Crystal & Space group & Case & Theory & Energy of occupied surface states above the valence band maximum [eV] \\
\hline
cubic Ge$_7$HfO$_{24}$Ti$_4$ & Im$\bar{3}$m & (332) surface & ML-r²SCAN+U & 0.54 \\
monoclinic MoO$_5$Sr$_2$ & C2/m & (100) surface & ML-r2SCAN meta-GGA & 0.18 \\
Ag2Si2P2Cl11 & Pnma & (001) surface & ML-r²SCAN+rVV10 & 0.18 \\
monoclinic AgC$_2$S$_6$Y & C2/c & (22$\bar{1}$) surface & ML-r2SCAN meta-GGA & 0.25 \\
orthorhombic O$_3$SiSr & P2$_1$2$_1$2$_1$ & (001) surface & ML-r2SCAN meta-GGA & 0.40 \\
orthorhombic F$_6$Mn$_2$Zn & Pnnm & (120) surface & ML-r²SCAN+U & 0.23 \\
rhombohedral Cl$_3$Cr & R$\bar{3}$ & (10$\bar{1}$7) surface & ML-r²SCAN+U+rVV10 & 0.38 \\
monoclinic FGdMoO$_4$ & C2/m & (110) surface & ML-r2SCAN meta-GGA & 0.42 \\
trigonal AgF$_6$GaMn & P$\bar{3}$1c & (10$\bar{1}$0) surface & ML-r2SCAN meta-GGA & 0.17 \\
hexagonal BeMg$_8$N$_6$ & P6$_3$/mcm & (10$\bar{1}$2) surface & ML-r2SCAN meta-GGA & 0.42 \\
orthorhombic O$_9$P$_3$Y & C222$_1$ & (110) surface & ML-r2SCAN meta-GGA & 0.9 \\
triclinic CeHf$_7$O$_{16}$ & P$\bar{1}$ & (011) surface & ML-r2SCAN meta-GGA & 0.29 \\